Machine-learning estimates, not calculations

Interstitial vanadium next to a C substitutional on As in zinc-blende GaAs [F-43m, no. 216] was studied in estimated DFT-HSE06, where its binding energy (positive if they attract) (C_As(-1) + vanadium_i(+2) → C_As–vanadium_i(+1)) equals 0.86 eV.

Within surrogate DFT-HSE06, interstitial Li next to a Sb substitutional on Si in quartz (SiO$_2$) [P3$_2$21, no. 154] is found to have a binding energy (positive if they attract) (Sb_Si(-1) + Li_i(+1) → Sb_Si–Li_i(0)) of 1.76 eV.

Interstitial Be next to interstitial Li in HfZrO4 [Pc] (an ordered alloy) was studied in surrogate DFT-HSE06, where its binding energy (positive if they attract) (Be_i(+2) + Li_i(+1) → Be_i–Li_i(+3)) equals -0.15 eV.

Within surrogate DFT-HSE06, Al on Zn's site next to Ta on Zn's site in ZnTe [F-43m] is found to have a binding energy (positive if they attract) (Fermi level at mid-gap) of -0.18 eV.

A Te substitutional on O next to a Si substitutional on Hf in monoclinic HfO$_2$ was studied in ML-estimated DFT-HSE06, where its binding energy (positive if they attract) (Si_Hf(0) + Te_O(+8) → Si_Hf–Te_O(+8)) equals 2.84 eV.

Within surrogate DFT-HSE06, interstitial Li next to a W substitutional on In in bixbyite In$_2$O$_3$ is found to have a binding energy (positive if they attract) (between neutral defects) of -0.61 eV.

Within ML-DFT-HSE06, interstitial H next to an Y substitutional on Ge in rutile GeO$_2$ [P4$_2$/mnm, no. 136] is found to have a binding energy (positive if they attract) (Y_Ge(-1) + H_i(+1) → Y_Ge–H_i(0)) of 0.76 eV.

Interstitial H next to a Sn substitutional on Al in alpha-Al$_2$O$_3$ [R-3c, no. 167] was studied in ML-estimated DFT-HSE06, where its binding energy (positive if they attract) (Sn_Al(-1) + H_i(-1) → Sn_Al–H_i(-2)) equals 0.3 eV.

Within estimated DFT-HSE06, a Pt substitutional on Si next to an Al substitutional on Si in 4H-SiC is found to have a binding energy (positive if they attract) (between neutral defects) of 0.73 eV.

Interstitial F next to a Be substitutional on In in zinc-blende InP was studied in estimated DFT-HSE06, where its binding energy (positive if they attract) (Fermi level at mid-gap) equals 0.2 eV.

Ca on Ga's site next to a vacancy of Ga in InGaZnO4 [P2/m] (an ordered alloy) was studied in surrogate DFT-HSE06, where its binding energy (positive if they attract) (Ca_Ga(-1) + v_Ga(-3) → Ca_Ga–v_Ga(-4)) equals -0.86 eV.

Within ML-predicted DFT-HSE06, interstitial Cu next to a Ca substitutional on W in 2H-WSe$_2$ is found to have a binding energy (positive if they attract) (Fermi level at the conduction band's bottom) of 1.22 eV.